Values estimated by a neural network for known or invented materials (not calculations).

The (11-21) surface plane of Sc5Pb3C [P6_3/mcm] was studied in ML-r2SCAN, where its surface energy σ equals 1.13 J/m².

The (011) surface of Sn(SSeN)F [Pnma] (from the bulk band edges) was studied in ML-HSE06, where its ionisation energy equals 5.48 eV.

I_Te in W3Te2Se4 [P-6m2] was studied in ML-DD-RSH-CAM (remark: further charges may be stable), where its trap level Et − Ev (+/0) equals 1.06 eV.

Li8Al7Sn7Sb2Se8 [R-3m] was studied in ML-r2SCAN, where its estimated bandgap energy equals 0.00 eV.

LuAl7Cr8Sb8O48 [Cmm2] was studied in ML-r2SCAN, where its bulk modulus K equals 229 GPa.

Within ML-r2SCAN+rVV10, the CuAu (101)–C-terminated MoC (0001) interface (remark: this method failed a lab check) is found to have a work of interfacial separation per unit area of 3.38 J/m².

NbO on top of ZnO (0001) was studied in ML-r2SCAN with HSE06 band edges (remark: this method failed a lab check), where its n-type Schottky barrier equals -0.54 eV.

Within ML-r2SCAN+rVV10, the (10-2) surface plane of LiAlCl4 [P2_1/c] is found to have an ionisation energy of 8.24 eV.

Within ML-r2SCAN, the (210) surface of TaAs [Pnma] is found to have an electron work function of 4.30 eV.

Fd-3m Ge(100) on P4/nmm BiOI(001) was studied in ML-r2SCAN+rVV10 with HSE06 band edges, where its Ev(Ge) - Ev(BiOI) equals 2.49 eV.

One hydrogen and one manganese atom with their lattice sites swapped in chalcophanite (ZnMn3O7·3H2O) (charge: 0) was studied in ML-r2SCAN+U, where its ΔE for site exchange of a nearby atom pair equals 2.69 eV.

melt-quenched amorphous Ge-N-C (22 at.% N and 7 at.% C, balance Ge, ρ = 2.537 g/cm³) was studied in ML-r2SCAN+rVV10 (remark: a learned potential made the glass), where its formation energy E_f equals 0.15 eV per atom.

the AlAs–GaAs0.875P0.125 heterointerface, strained to GaP (001) was studied in ML-HSE06 with spin–orbit coupling (remark: this method failed a lab check), where its Ev(AlAs) - Ev(GaAs0.875P0.125) equals -0.53 eV.

melt-quenched amorphous Se-Zn-S (10 at.% Zn and 9 at.% S, balance Se) was studied in ML-r2SCAN+rVV10 (remark: a learned potential made the glass), where its elastic modulus (E) equals 14.4 GPa.

Within ML-r2SCAN, the (112) surface of La2Pd3AuSn4 [P-4m2] is found to have a surface energy σ of 0.93 J/m².

melt-quenched amorphous tin gallium aluminum oxide (Sn0.63Ga0.29Al0.08O1.815) was studied in ML-r2SCAN+rVV10 (remark: a learned potential made the glass), where its ρ equals 6.10 g/cc.